ML-r²SCAN gives Zn<sub>2</sub>MgSr<sub>2</sub>Si<sub>3</sub>Ge<sub>2</sub> (Amm2, No. 38) a lowest plasmon of 13.7 eV.
ML-r²SCAN predicts that GaAgZr<sub>6</sub> (I4/mmm, No. 139) has a lowest plasmon of 15.7 eV.
ML-r²SCAN predicts that BiZn<sub>3</sub>Ca<sub>2</sub> (Fmmm, No. 69) has a lowest plasmon of 11.7 eV.
ML-r²SCAN gives Ga7CuPt2 (Pmmn) a lowest plasmon of 15.0 eV.
ML-r²SCAN gives Al<sub>3</sub>RhHf<sub>2</sub> (R-3m, No. 166) a lowest plasmon of 18.2 eV.
ML-r²SCAN+rVV10 gives AcI<sub>2</sub> (I4/mmm, No. 139) a lowest plasmon of 5.4 eV.
ML-r²SCAN predicts that V<sub>2</sub>Ti<sub>2</sub>Sr<sub>3</sub>NaN<sub>8</sub> (P4mm, No. 99) has a lowest plasmon of 3.8 eV.
ML-r²SCAN predicts that Cd<sub>4</sub>Pd<sub>2</sub>Y (P4<sub>2</sub>/mnm, No. 136) has a lowest plasmon of 9.5 eV.
ML-r²SCAN gives Mn<sub>6</sub>Ti<sub>36</sub>P<sub>4</sub>C<sub>9</sub>N<sub>11</sub> (Pm, No. 6) a lowest plasmon of 17.9 eV.
ML-r²SCAN predicts that Sn<sub>5</sub>La<sub>4</sub>Si<sub>2</sub> (P2/m, No. 10) has a lowest plasmon of 13.1 eV.
ML-r²SCAN gives In<sub>2</sub>TaTi<sub>3</sub> (P-3m1, No. 164) a lowest plasmon of 16.1 eV.
ML-r²SCAN gives Ga<sub>2</sub>Au<sub>6</sub>Si (C2/m, No. 12) a lowest plasmon of 11.4 eV.
ML-r²SCAN gives Rh<sub>3</sub>Co<sub>3</sub>Sr<sub>2</sub>Ba<sub>4</sub>O<sub>18</sub> (Fm-3m, No. 225) a lowest plasmon of 2.6 eV.
ML-r²SCAN+rVV10 gives Ag24FeP7Te32 (P1) a lowest plasmon of 14.5 eV.
ML-r²SCAN predicts that Pa4NiAs (P4/mcc) has a lowest plasmon of 16.3 eV.
ML-r²SCAN predicts that TaGeBi (P4/nmm, No. 129) has a lowest plasmon of 18.0 eV.